Calculated results with some random noise added

Task: estimate the approximate r2SCAN result for Si(i) in the +4 charge state in Al2O3 (corundum) (remark: r2SCAN's barrier changed by +0.51 eV from the smaller supercell to the larger, so it may not be converged in the cell's size).
Answer: migration energy (in all three dimensions) 3.25 eV

Q: What does approximate HSE06 give for a complex of the N-on-O substitution and one Hf atom in place of a host Si atom at nearest-neighbour separation in α-quartz SiO2?
A: The complex binding energy, Hf_Si(0) + N_O(+1) → Hf_Si–N_O(+1) is -0.22 eV.

Task: estimate the approximate HSE06 result for the Ta_Hf-Y_Hf complex in HfO2 in Pca21 (remark: some electrons of Ta_Hf–Y_Hf(-3) may be the host's own; some electrons of Ta_Hf–Y_Hf(-4) may be the host's own).
Answer: transition level below conduction band (-3/-4) 0.68 eV

Task: estimate the approximate HSE06 result for a Co_i interstitial beside aluminum on the silicon site in diamond cubic Si in Fd-3m.
Answer: pair binding energy for a Fermi level at the valence band's top 0.33 eV

Task: estimate the approximate HSE06 result for interstitial H next to interstitial O in β-Si3N4.
Answer: binding energy for E_F pinned at the valence band's top 0.36 eV

Q: What does approximate HSE06 give for S replacing a C atom paired with a C atom at an interstitial site in 4H-SiC (remark: S_C–C_i(+3) is lower with its parts further apart; the host may rearrange around S_C–C_i(+3); S_C–C_i(+2) is lower with its parts further apart)?
A: The transition level above valence band (+3/+2) is 0.19 eV.

Q: What does approximate HSE06 give for nitrogen at an oxygen site paired with a missing oxygen atom in Hf0.5Zr0.5O2 in hafnia's polar orthorhombic form, with Hf and Zr in alternate (001) planes (remark: the host may rearrange around N_O–v_O(+7); N_O–v_O(+7) may not be converged; N_O–v_O(+5) may not be converged; a level of N_O–v_O may be missing)?
A: The +7/+5 level relative to the VBM is 1.24 eV.

Task: estimate the approximate HSE06 result for As on the N site paired with an extra, interstitial N atom in alpha-GaN.
Answer: fixed-charge binding energy (q = 0) -0.21 eV